Surrogate-model predictions

tetragonal TiSrO3 (I4/mcm), (W(Ti) + V(Sr)) complex / ML-predicted hybrid DFT (HSE06) / association energy for (W(Ti)–V(Sr))× from W(Ti)•• + V(Sr)′′ (> 0 is attractive) 0.19 eV
zinc-blende InP, (Be(i) + Be(i)) complex / estimated hybrid DFT (HSE06) / association energy for (Be(i)–Be(i))•••• from Be(i)•• + Be(i)•• (> 0 is attractive) -1.34 eV